PaGeIrO6 (Fmmm) by ML-r2SCANh => static dielectric constant ε_0 18.1
ordered FeSe1.5S0.5 (Pc) by ML-r2SCAN and r2SCAN+rVV10 => static dielectric constant ε_0 22.6
CaY2Te2Se2 (P2/m) by ML-r2SCAN and r2SCAN+rVV10 => static dielectric constant ε_0 13.7
BaPbGeO4 (P212121) by ML-r²SCAN => static dielectric constant ε_0 15.7
MgMnSe2 (P-4m2) by ML-r2SCAN+rVV10 and HSE06 => static dielectric constant ε_0 7.0
PbBrF (P212121) by ML-r²SCAN => static dielectric constant ε_0 34.9
La2GaVO6 (P21/c) by ML-r2SCAN+U and HSE06 => static dielectric constant ε_0 24.8
wadeite-type Rb2SnSi3O9 by ML-r²SCAN => static dielectric constant ε_0 6.7
LaBiCu2O2Se2 (P4mm) by ML-r²SCAN => static dielectric constant ε_0 51.4
Sr6Bi2SbP (P-1) by ML-r2SCAN and r2SCAN+rVV10 => static dielectric constant ε_0 16.3
Be2Mn2TeSe3 (C2) by ML-r2SCAN and r2SCAN+rVV10 => static dielectric constant ε_0 8.5
Ca3MoO6 (R3) by ML-r2SCANh => static dielectric constant ε_0 17.0
Al2HfSe5 (Pnma) by ML-r2SCAN and r2SCAN+rVV10 => static dielectric constant ε_0 11.1
SrLu2CSO9 (I41/a) by ML-HSE => static dielectric constant ε_0 11.9
BiOS (P1) by ML-r²SCAN => static dielectric constant ε_0 48.7
MgGaVO4 (P41) by ML-r2SCAN+U and HSE06 => static dielectric constant ε_0 10.2
Mg4Si3As6Se (R3) by ML-r2SCANh => static dielectric constant ε_0 9.7
LaBS3 (Pna21) by ML-r²SCAN => static dielectric constant ε_0 14.4
SrLu3I11 (P-43m) by ML-r2SCAN and r2SCAN+rVV10 => static dielectric constant ε_0 6.6
Cs2NaCo(CN)6 (P21/c) by ML-r²SCAN => static dielectric constant ε_0 5.27
RaZnCd8SnTe12 (C2/m) by ML-r2SCAN and r2SCAN+rVV10 => static dielectric constant ε_0 16.2
Nb2Ir2GaAs (I-42d) by ML-r²SCAN => static dielectric constant ε_0 28.8
Li2PoO3 (Pmn21) by ML-r2SCAN and r2SCAN+rVV10 => static dielectric constant ε_0 8.9
Cu2ZrSe3 (C2/m) by ML-r²SCAN => static dielectric constant ε_0 17.4